Estimated by a model fitted to DFT

{"formula": "2H-MoS2", "sg": "No. 194", "case": "yttrium at the molybdenum position paired with phosphorus at the sulfur position", "xc": "estimated DFT-HSE06", "binding energy of the complex (positive = bound) for (P_S-Y_Mo) (q = 0) formed from P_S (q = -1) + Y_Mo (q = -1) + 2 h⁺ [eV]": 0.44}
{"formula": "monoclinic HfO2", "case": "phosphorus at the oxygen position paired with barium at the hafnium position", "xc": "ML-estimated DFT-HSE06", "remark": "shallow levels aren't counted", "trap level Et − Ev (1+/1-) [eV]": 2.95}
{"formula": "bixbyite In2O3", "case": "tantalum at the indium position paired with beryllium at the indium position", "xc": "estimated DFT-HSE06", "binding energy of the complex (positive = bound) for (Be_In-Ta_In) (q = +2) formed from Be_In (q = 0) + Ta_In (q = +2) [eV]": 0.38}
{"formula": "cubic CaF2", "case": "tantalum at the calcium position paired with hafnium at the calcium position", "xc": "estimated DFT-HSE06", "binding energy of the complex (positive = bound) for (Hf_Ca-Ta_Ca) (q = -2) formed from Hf_Ca (q = 0) + Ta_Ca (q = -2) [eV]": 1.21}
{"formula": "α-quartz SiO2", "case": "H_i migration, -1 charge state", "xc": "surrogate DFT-r2SCAN", "migration barrier [eV]": 0.74}
{"formula": "wurtzite GaN", "sg": "P63mc", "case": "Li on Ga's site next to P on Ga's site", "xc": "ML-estimated DFT-HSE06", "remark": "shallow levels aren't counted", "trap level Et − Ev (1+/0) [eV]": 0.52}
{"formula": "tetragonal ZrO2", "case": "V_O-mediated N_O diffusion, -1 charge state", "xc": "ML-predicted DFT-r2SCAN", "migration barrier [eV]": 3.17}
{"formula": "A-type La2O3", "case": "manganese interstitial paired with arsenic at the lanthanum position", "xc": "surrogate DFT-HSE06", "remark": "shallow levels aren't counted", "trap level Et − Ev (3+/2+) [eV]": 2.27}
{"formula": "ZnTe", "sg": "F-43m", "case": "B migration by the vacancy mechanism, zinc-blende, on Zn's site, paired with a vacancy of Zn, charge -1", "xc": "ML-estimated DFT-HSE06", "migration barrier [eV]": 1.93}
{"formula": "diamond cubic Si", "sg": "No. 227", "case": "lithium interstitial paired with a copper interstitial", "xc": "estimated DFT-HSE06", "binding energy of the complex (positive = bound) for EF at the CBM [eV]": 0.41}
{"formula": "anatase (TiO2)", "case": "sodium at the titanium position paired with molybdenum at the titanium position", "xc": "surrogate DFT-HSE06", "binding energy of the complex (positive = bound) for (Mo_Ti-Na_Ti) (q = -2) formed from Mo_Ti (q = +1) + Na_Ti (q = -3) [eV]": 0.38}
{"formula": "ordered Hf0.5Zr0.5O2", "sg": "No. 7", "case": "oxygen-site vacancy paired with indium at the zirconium position, an ordered alloy", "xc": "estimated DFT-HSE06", "binding energy of the complex (positive = bound) for neutral pair from neutral constituents [eV]": 3.93}
{"formula": "beta-Ga2O3", "sg": "No. 12", "case": "chromium interstitial paired with calcium at the gallium position", "xc": "ML-estimated DFT-HSE06", "binding energy of the complex (positive = bound) for (Ca_Ga-Cr_i) (q = +3) formed from Ca_Ga (q = 0) + Cr_i (q = +3) [eV]": 0.92}
{"formula": "beta-Si3N4", "sg": "No. 176", "case": "tin at the silicon position paired with boron at the silicon position", "xc": "ML-estimated DFT-HSE06", "binding energy of the complex (positive = bound) for neutral pair from neutral constituents [eV]": 0.32}
{"formula": "4H-SiC", "sg": "P63mc", "case": "B on C's site next to interstitial Fe", "xc": "surrogate DFT-HSE06", "binding energy of the complex (positive = bound) for EF at the VBM [eV]": 1.66}
{"formula": "h-BN", "case": "vanadium interstitial paired with a hydrogen interstitial", "xc": "estimated DFT-HSE06", "binding energy of the complex (positive = bound) for (H_i-vanadium_i) (q = 0) formed from H_i (q = -1) + vanadium_i (q = +1) [eV]": 2.42}